Estimates for ideal, clean interfaces

Formula & Method & Separation work [J m-2] \\
\hline
P-3m1 PtSe2(0001) on P63/mmc Hf(10-10) & estimated r2SCAN+rVV10 & 2.39 \\
cubic ZrB12 (100)/body-centered cubic Ra (110) interface & estimated r2SCAN+rVV10 & 2.28 \\
P4/mmm TiAl(001) on Fd-3m YIr2(100) & estimated r2SCAN+rVV10 & 4.86 \\
FeB-type ZrGe (110)/cubic ZrRu (110) interface & estimated r2SCAN+rVV10 & 3.14 \\